## Ca4LaNb3N8 in Imm2
ML-DFT-HSE06 results
estimated energy gap: 0.00 eV

## trigonal Zn5Cd4O9HCl in P-3m1
ML-HSE06+D3 results
estimated energy gap: 1.98 eV

## Zn3Hf2Ta2N8 in C2/m
ML-DFT-HSE06 results
estimated energy gap: 2.11 eV

## GdHg14I35Cl10 in C2
ML-HSEsol results
estimated energy gap: 2.01 eV

## chiolite (Al3Na5F14)
ML-DFT-HSE06 results
estimated energy gap: 9.27 eV

## tetragonal Bi6InSc5Ba in P4/mmm
ML-HSE06 with spin-orbit coupling results
estimated energy gap: 0.00 eV

## tetragonal AgLi2SbSe4 in I-4
ML-DFT-HSE06 results
estimated energy gap: 1.81 eV

## orthorhombic La2PtRb6 in Immm
ML-DD-r2SCANH with spin-orbit coupling results
estimated energy gap: 0.95 eV

## monoclinic Zn3As2WS12 in C2
an ML model of an optimally tuned hybrid with spin-orbit coupling results
estimated energy gap: 2.19 eV

## SmSi2Sb3O10 in C2/m
ML-DFT-HSE06 results
remark: 4f levels left out
estimated energy gap: 4.23 eV

## rhombohedral In7Rb6NaS14 in R-3
ML-DFT-HSE06 results
estimated energy gap: 2.85 eV

## C24H32Gd2O22 in R3c
ML-DFT-HSE06 results
estimated energy gap: 5.41 eV

## cubic AlAuP in F-43m
ML-DFT-HSE06 results
estimated energy gap: 0.00 eV

## Na2BaSiO4 in Pnma
an ML model of an optimally tuned hybrid with spin-orbit coupling results
estimated energy gap: 7.39 eV

## Sr2Pb3O8 in Ama2
ML-DD-RSH-CAM with spin-orbit coupling results
estimated energy gap: 3.09 eV

## RbFeCl2 in P4mm
ML-DFT-HSE06 results
estimated energy gap: 2.07 eV